ML-r2SCAN meta-GGA predicts that Pd4Cu8Zn3Hf6 [No. 127] has a Young's modulus of elasticity of 143 GPa. ML-r2SCAN with HSE06's shift predicts that a-Si0.53Al0.32Ca0.15O1.69 (remark: a learned potential made the glass; this method failed a lab check) has an optical constant n at 633 nm of 1.557. ML-r2SCAN meta-GGA gives RbTbC2O6 [No. 15] an ε0 − ε∞ of 4.6. ML-HSE06 hybrid DFT predicts that Ti2Ac2O7 [No. 227] has a refractive index anisotropy (Δn) of 0.000.